Neural-network predictions for known or invented materials (not first-principles results):

crystal & symmetry & method & result \\
\hline
In$_3$La$_2$Sn$_3$ & Pmmm & ML-r2SCAN & elastic stiffness constant C$_{66}$ 29.8 GPa \\
CaFe2O(BiO3)2 & R32 & ML-r²SCAN+U shifted to the HSE06 gap & predicted optical absorption onset relative to E$_g$ 0.105 eV \\